Approximate values from a learned model for possibly hypothetical materials (not first-principles results).

With ML-HSE06, we obtain for a substitutional fluorine impurity at the sulfur site (F(S)) in Ag2HgGeSe2S2 (P1) (remark: further charges may be stable) a (0/+) thermodynamic transition level above the valence band edge of 1.16 eV.
Calculations on a hydrogen interstitial defect (H(i)) in In2SnO5 (Cmcm) with ML-r²SCAN with HSE06 band edges (remark: further charges may be stable) yield a (0/+) thermodynamic transition level above the valence band edge of 2.88 eV.
Calculations on the selenium self-interstitial (Se(i)) in InAlSe3S2 (Cc) with ML-HSE06 (remark: further charges may be stable) yield a (0/+) thermodynamic transition level above the valence band edge of 0.69 eV.
With ML-DD-RSH-CAM, we obtain for a substitutional chlorine impurity at the oxygen site (Cl(O)) in ScAlFe2O6 (Ima2) (remark: further charges may be stable) a (0/+) thermodynamic transition level above the valence band edge of 4.03 eV.
With ML-r²SCAN with HSE06 band edges, we obtain for the platinum vacancy (V(Pt)) in pyrite-type platinum pernitride (remark: further charges may be stable) a (0/+) thermodynamic transition level above the valence band edge of 0.73 eV.
Calculations on a substitutional iridium impurity at the platinum site (Ir(Pt)) in Pt3ZrO8 (P1) with ML-r²SCAN with HSE06 band edges (remark: further charges may be stable) yield a (0/+) thermodynamic transition level above the valence band edge of 1.02 eV.
Calculations on Cl on O's site in AlWO4 (C2/m) with ML-r²SCAN with HSE06 band edges (remark: further charges may be stable) yield a (0/+) thermodynamic transition level above the valence band edge of 1.66 eV.
With ML-r²SCAN+rVV10 with HSE06 band edges, we obtain for an iridium interstitial defect (Ir(i)) in Ca2BiF (P21/c) (remark: further charges may be stable) a (0/+) thermodynamic transition level above the valence band edge of 0.37 eV.
With ML-HSE06, we obtain for the gallium self-interstitial (Ga(i)) in MgGa2O4 (magnesium gallate) (Fd-3m) (remark: further charges may be stable) a (0/+) thermodynamic transition level above the valence band edge of 5.30 eV.
Calculations on a substitutional iron impurity at the niobium site (Fe(Nb)) in GaNbO4 (gallium niobate) (C2/m) with ML-HSE06 (remark: further charges may be stable) yield a (0/+) thermodynamic transition level above the valence band edge of 0.93 eV.
With ML-r²SCAN with HSE06 band edges, we obtain for the oxygen self-interstitial (O(i)) in orthorhombic Nd2TiO5 (remark: further charges may be stable; 4f levels left out) a (0/+) thermodynamic transition level above the valence band edge of 0.86 eV.
Calculations on a substitutional fluorine impurity at the oxygen site (F(O)) in Mg2In3AgO6 (P-31m) with ML-r²SCAN with HSE06 band edges (remark: further charges may be stable) yield a (0/+) thermodynamic transition level above the valence band edge of 1.43 eV.